Estimates for ideal, clean interfaces

Formula	Theory	Remark	Result
ScNi2(111) on top of RuAl2(101)	ML-r2SCAN+rVV10	this method failed a lab check: work of separation	work of separation per unit area 4.24 J/m²
RbNdO2(0001) on top of Sc2S3(001)	ML-r2SCAN+rVV10	-	work of separation per unit area 0.42 J/m²
Ti3B4(001) on top of PdS(101)	ML-r2SCAN+rVV10	this method failed a lab check: work of separation	work of separation per unit area 3.27 J/m²
WP2(021) on top of In(001)	ML-r2SCAN+rVV10	-	work of separation per unit area 1.33 J/m²
SiTe2(10-10) on top of Cu3Al(001)	ML-r2SCAN+rVV10	-	work of separation per unit area 1.13 J/m²
F-43m BN(100) on P63/mmc Li3P(0001)	ML-r2SCAN+rVV10	-	work of separation per unit area 2.17 J/m²
TiAl3(001) on top of TiRe(100)	ML-r2SCAN+rVV10	-	work of separation per unit area 5.1 J/m²
Ibam Ti6Ge5(010) on P63/mmc Tl(0001)	ML-r2SCAN+rVV10	-	work of separation per unit area 1.4 J/m²
InP(110) on top of AlGaAs2(001) [zincblende (100)]	ML-r2SCAN+rVV10	-	work of separation per unit area 0.76 J/m²
SrSi6N8(110) on top of BiCuS2(001)	ML-r2SCAN+rVV10	-	work of separation per unit area 1.38 J/m²
Ti2GaN(0001) on top of Na2S(111)	ML-r2SCAN+rVV10	this method failed a lab check: work of separation	work of separation per unit area 0.65 J/m²
Zr(0001) deposited on Fe2P-structured Pd2Si(11−21)	ML-r2SCAN+rVV10	this method has passed no lab check, and failed one on pairs that react	interface separation energy 3.86 J/m²